Crystal, Space group, Method, Direct absorption at 589 nm [per μm]
O3 Sr1 Zn2, Immm, ML-r2SCAN shifted to the HSE06 gap, 0.0
Ga6 O12 Se1, R-3, ML-r2SCAN shifted to the HSE06 gap, 0.0
Ba1 Ga1 N1 O1, Pca21, ML-r2SCAN+rVV10 shifted to the HSE06 gap, 0.0
GeOTe, P21/c, ML-r2SCAN+rVV10 shifted to the HSE06 gap, 4.7